Estimates for ideal, clean interfaces

Calculations on cubic Laves phase NdMg₂(111) grown on B32 LiGa(100) with ML-r2SCAN+rVV10 yield an interfacial work of separation of 1.9 J/m^2.

Calculations on P6/mmm LaZn5(11-21) on R-3m KPrTe2(10-14) with ML-r2SCAN+rVV10 (remark: this method failed a lab check: work of separation) yield an interfacial work of separation of 0.9 J/m^2.